Calculated results with some random noise added

crystal & symmetry & case & method & remark & result \\
\hline
ferroelectric orthorhombic HfO$_2$ & - & Y-Y pair (Y$_{\mathrm{Hf}}$–Y$_{\mathrm{Hf}}$) & approximate HSE06 & the host may rearrange around Y_Hf–Y_Hf(+2); the host may rearrange around Y_Hf–Y_Hf(+1) & charge-state transition level (2+/+) referenced to the VBM 0.25 eV \\
wurtzite AlN & No. 186 & Sc-Hf pair (Sc$_{\mathrm{Al}}$–Hf$_{\mathrm{Al}}$) & approximate HSE06 & - & charge-state transition level (0/-) referenced to the VBM 5.05 eV \\
Si2N2O & Cmc21 & N on O's site next to a vacancy of O & approximate HSE06 & at or just beyond a band edge in HSE06 & charge-state transition level (2-/3-) referenced to the VBM 6.69 eV \\
beta-Si$_3$N$_4$ & - & O-B pair (O$_{\mathrm{i}}$–B$_{\mathrm{Si}}$) & approximate HSE06 & B_Si–O_i(0) can rearrange into a lower defect; B_Si–O_i can rearrange into a lower defect & charge-state transition level (0/-) referenced to the VBM 1.46 eV \\
4H-SiC & - & O-H pair (O$_{\mathrm{i}}$–H$_{\mathrm{i}}$) & approximate HSE06 & at or just beyond a band edge in HSE06 & charge-state transition level (-/3-) referenced to the VBM 3.34 eV \\
wurtzite BeO & - & O vacancy & approximate HSE06 & - & charge-state transition level (0/2-) referenced to the VBM 8.51 eV \\
bixbyite In2O3 & Ia-3 & In vacancy & approximate HSE06 & the host may rearrange around v_In(+1) & charge-state transition level (+/0) referenced to the VBM 0.69 eV \\
zinc-blende InP & F-43m & P on In's site next to Si on In's site & approximate HSE06 & - & charge-state transition level (2+/+) referenced to the VBM 0.94 eV \\
α-quartz SiO2 & P3221 & Al on Si's site next to B on Si's site & approximate HSE06 & - & charge-state transition level (-/2-) referenced to the VBM 3.72 eV \\
C & Fd-3m & Al on C's site next to interstitial C & approximate HSE06 & - & charge-state transition level (0/-) referenced to the VBM 2.29 eV \\
CaF$_2$ & No. 225 & O-O pair (O$_{\mathrm{F}}$–O$_{\mathrm{F}}$) & approximate HSE06 & - & charge-state transition level (2+/+) referenced to the VBM 2.37 eV \\
monoclinic ZrO$_2$ & - & Y-Ge pair (Y$_{\mathrm{Zr}}$–Ge$_{\mathrm{Zr}}$) & approximate HSE06 & - & charge-state transition level (-/3-) referenced to the VBM 4.54 eV \\
zinc blende Si$_{0.5}$Ge$_{0.5}$ & No. 216 & vacancy-P pair (V$_{\mathrm{Si}}$–P$_{\mathrm{Si}}$), ordered mixed crystal & approximate HSE06 & P_Si–v_Si(-2) can rearrange into a lower defect; P_Si–v_Si(-3) can rearrange into a lower defect; P_Si–v_Si can rearrange into a lower defect & charge-state transition level (2-/3-) referenced to the VBM 0.92 eV \\
wurtzite GaN & P63mc & As on N's site next to a vacancy of N & approximate HSE06 & - & charge-state transition level (0/-) referenced to the VBM 2.87 eV \\
tetragonal SnO & - & In-In pair (In$_{\mathrm{Sn}}$–In$_{\mathrm{Sn}}$) & approximate HSE06 & - & charge-state transition level (-/2-) referenced to the VBM 0.81 eV \\
rutile TiO$_2$ & No. 136 & Ti vacancy & approximate HSE06 & sensitive to the host's soft mode; the host may rearrange around v_Ti(0) & charge-state transition level (0/4-) referenced to the VBM 1.01 eV \\